Machine-learning estimates, not calculations

Calculations on the Co2AlSi2(11-20)/Pt5Se4(001) interface with ML-estimated r2SCAN+rVV10 yield a separation work of 2.33 J m-2.
With ML-estimated r2SCAN+rVV10, we obtain for the TiAl(101)/GdSb(100) interface a separation work of 2.06 J m-2.
Calculations on the Ni3C(11-23)/Ni2Si(100) interface with ML-estimated r2SCAN+rVV10 yield a separation work of 3.89 J m-2.
With ML-estimated r2SCAN+rVV10, we obtain for the Nb(110)/Nb6C5(11-1) interface a separation work of 4.41 J m-2.
Calculations on the Ag3Sn(100)/Ag2SO4(001) interface with ML-estimated r2SCAN+rVV10 (remark: this method failed a lab check: work of separation) yield a separation work of 0.94 J m-2.
With ML-estimated r2SCAN+rVV10, we obtain for the Al(110)/TiSi2(001) (Fddd) interface a separation work of 2.32 J m-2.
Calculations on the Pt(111)/BaO(100) interface with ML-estimated r2SCAN+rVV10 (remark: this method failed a lab check: work of separation) yield a separation work of 1.15 J m-2.
With ML-estimated r2SCAN+rVV10, we obtain for the Ni3Sn4(100)/Y2C(0001) interface a separation work of 2.88 J m-2.